Every entry in this file is a machine-learned estimate of what the listed functional would return, not a calculated or measured result. Some random noise has been added.

For a system consisting of Bi at a site normally held by Ge and an extra Na atom between lattice sites side by side in germanium (remark: all defects neutral), the surrogate HSE06 binding energy is about 0.6 eV.
This section concerns the dopant-decorated vacancy ZnSbV in silicon (remark: all defects neutral), whose overall binding energy in surrogate HSE06 is 3.8 eV.
The predicted work of separation (relaxed, with the impurity staying on whichever surface gives the lower energy) for Si-ended Ti3SiC2(0001) (312 MAX structure) covered first with F impurities at 6.7e14 cm⁻² and then with AgMg(110) (remark: not checked against measurements), using surrogate r2SCAN, is 0.32 J/m².
Note that the surrogate HSE06 neutral-state binding energy for the Cl-on-O substitution paired with Sb substituting for O at nearest-neighbour distance in fluorite CeO2 is about 1.7 eV.
Density functional theory with surrogate r2SCAN puts the minimum segregation energy (interface minus semiconductor interior, at the most favourable site) for Al occupying one Si site at the interface of Sc5Si3 on Si(111) (remark: an idealized interface) at -1.0 eV.
The trap binding energy (last interstitial only, all species neutral, positive if trapped) that surrogate HSE06 assigns to an extra Al atom between lattice sites bound to a monovacancy with one Te substituted in its first shell in Ge (Fd-3m) is about 4.8 eV.
Question: For the defect in Ge (Fd-3m) made by adding W at an interstitial site to a vacant site bordered by two C in substitutional positions, what is the trap binding energy (last interstitial only, all species neutral, positive if trapped) in surrogate HSE06? Answer: 5.3 eV.
Method: surrogate HSE06; property: pair stabilization energy (energy saved by combining two neutral defects into a neutral complex); structure: Zr occupying one Ge site paired with As occupying one Ge site at nearest-neighbour distance in Ge; value: 1.3 eV.
[surrogate HSE06] The pairing energy (isolated neutral defects minus neutral pair, positive if bound) for the 1NN complex of the O interstitial with the Sr_Si substitutional defect in silicon is about 1.56 eV.
[surrogate HSE06] The binding energy (energy released when two neutral defects form a neutral pair) for a defect pair in orthorhombic Si2N2O with Mo substituting for N next to one B atom in an interstitial position is 6.1 eV.
For the defect binding energy (pair and separate parts all uncharged, positive means bound) for B at an interstitial site paired with substitutional Ba at nearest-neighbour distance in silicon, the surrogate HSE06 value is 2.92 eV.
Here the neutral-state binding energy for the B adatom and an added Pd atom on top of the layer in adjacent positions in the monolayer MoTe2 lattice is given by surrogate HSE06 as 1.21 eV.
